ML estimates (not first-principles results).

We ran ML-DFT (r2SCAN) on VZnC₂ in Pmma, No. 51 and found that its estimated electronic band gap is 0.00 eV.
When LaMg2Nb6Zn8 in Pm is calculated with ML-DFT (r2SCAN), the α_V/3 at 300 K is 11.5 ×10⁻⁶ K⁻¹.
We ran ML-HSE06 with spin-orbit coupling where it matters, averaged at 300 K, over all directions on Al₅La₃S₁₂ in Ia-3d, No. 230 and found that its HSE06 mean hole effective mass m_h* is 1.47 m_e.
We ran ML-DFT (r2SCAN) on amorphous P82C11Sn7 oxide (remark: a learned potential made the glass) and found that its total dielectric constant (electronic + ionic) is 5.74.
We ran ML-DD-RSH-CAM on a missing S atom in Mo₃BaS₄ in P-1, No. 2 (remark: further charges may be stable) and found that its acceptor ionization energy (0/1-) is 1.29 eV.
When the a-In₀.₈Ta₀.₂O₁.₇/InAs interface is calculated with ML-r2SCAN with hybrid band edges (remark: a learned potential made the glass; this method failed a lab check), the CBO (In₀.₈Ta₀.₂O₁.₇ minus InAs) is 0.91 eV.
We ran ML-hybrid DFT (HSE06) on YGeSbO₆ in P312, No. 149 and found that its estimated electronic band gap is 5.49 eV.
When SmMgPd in P-62m is calculated with ML-DFT (r2SCAN) (remark: 4f levels left out), the estimated electronic band gap is 0.00 eV.
We ran ML-r2SCAN+rVV10 with HSE06 band edges on As₂Se₃(010) on top of tetragonal ZrO₂(100), lattice match 2 and found that its ΔE_v (As₂Se₃ relative to ZrO₂) is 1.61 eV.
We ran ML-DFT (r2SCAN) on a (11-20)-oriented surface of Co₃Fe₉Ga₄Hf₈ in P6₃/mmc, No. 194 and found that its work function φ is 3.99 eV.
When Ba3Sr6Ca2 in C2/m is calculated with ML-DFT (r2SCAN), the modulus of elasticity in shear is 6.1 GPa.
We ran ML-DFT (r2SCAN) on As and Cu on each other's sites in SrCu2As2 in I4/mmm (charge: 0) and found that its site-exchange energy for two neighboring atoms is 1.94 eV.
When MgS(100) on top of SrO₂(001) is calculated with ML-r2SCAN+rVV10 with HSE06 band edges, the ΔE_v (MgS relative to SrO₂) is 0.77 eV.
When RuZn₃Rh₂La₂ in Amm2, No. 38 is calculated with ML-DFT (r2SCAN), the plasma frequency ω_p is 2.99 eV.
When Cu₃Pt₄Ge in I4/mmm, No. 139 is calculated with ML-DFT (r2SCAN), the plasma frequency ω_p is 5.79 eV.
When Li2VSbSe2O3 in P21 is calculated with ML-r2SCAN+rVV10, the estimated electronic band gap is 1.45 eV.
We ran ML-r2SCAN with HSE06's shift on amorphous 58.4ZrO₂·24.9MgO·8.1Ta₂O₅·8.6SiO₂ (remark: a learned potential made the glass; this method failed a lab check) and found that its estimated optical band gap (Tauc) is 5.12 eV.
We ran ML-r2SCAN with HSE06 band edges on a ScPd/GaAs(100) Schottky contact (remark: this method failed a lab check) and found that its Schottky barrier Φ_n is 0.36 eV.
We ran ML-DFT (r2SCAN) on Au₃Pd₃₂CuY₉Sr₃ in Pbcm, No. 57 and found that its estimated electronic band gap is 0.00 eV.
We ran ML-DFT (r2SCAN) on InZnB₃As₄Se in R3m, No. 160 (temperature: 300) and found that its direction-averaged phonon thermal conductivity of the isotopically pure crystal at 300 K from the Boltzmann transport equation with r2SCAN is 19.4 W m-1 K-1.
We ran ML-DFT (r2SCAN) on Ir₃NdB₂ in P6/mmm, No. 191 and found that its plasma frequency ω_p is 4.37 eV.
When a ScCu₂Ga/4H-SiC(0001) Schottky contact is calculated with ML-r2SCAN with HSE06 band edges (remark: this method failed a lab check), the Schottky barrier Φ_n is 1.30 eV.
We ran ML-HSE06 + spin-orbit coupling on In0.125Al0.3125Ga0.5625As/Ge on In0.1875Al0.8125As(001) (remark: this method failed a lab check) and found that its ΔE_c (Ge relative to In₀.₁₂₅Al₀.₃₁₂₅Ga₀.₅₆₂₅As) is -0.21 eV.
When a (10-11)-oriented surface of Hf₄As₃ in R3m, No. 160 is calculated with ML-DFT (r2SCAN), the energy of oxygen adsorption with the regularized-restored SCAN (r²SCAN) functional is -3.53 eV.
When In₄CdP₄Se in R3m, No. 160 is calculated with ML-r2SCAN+rVV10, the direction-averaged phonon thermal conductivity of the isotopically pure crystal at 300 K from the Boltzmann transport equation with r2SCAN is 14.1 W m-1 K-1.
When a (221)-oriented surface of Zn₂Al₅Si in Cmmm, No. 65 is calculated with an ML model of the study of adsorption in HSE06+D4 (starting from r2SCAN's structures), the HSE06+D4 adsorption energy of hydrogen is -0.15 eV.
We ran ML-r2SCAN+rVV10 on CuCs₂Cl₃ in Pnma, No. 62 and found that its modulus of elasticity in shear is 9.5 GPa.
We ran ML-r2SCAN+rVV10 on a-Si₁₅C₃₇N₁₆H₃₂ (at.%, ρ = 1.940 g/cm³) (remark: a learned potential made the glass) and found that its ΔE_form is -0.13 eV per atom.
We ran ML-DFT (r2SCAN) on TaMg₂BaO₂ in P4/nmm, No. 129 and found that its formation energy per atom is -1.79 eV per atom.
When a (2-1-112)-oriented surface of Ga₃Pd₄ in R-3, No. 148 is calculated with ML-DFT (r2SCAN), the energy of hydrogen adsorption with the regularized-restored SCAN (r²SCAN) functional is -0.28 eV.
We ran ML-hybrid DFT (HSE06) on La3TaO7 in P21/m and found that its estimated electronic band gap is 5.12 eV.
We ran ML-r2SCAN with HSE06 band edges on a missing O atom in Ca₂PO₃N in Pnma, No. 62 (remark: further charges may be stable) and found that its donor level (1+/0) above E_v is 1.79 eV.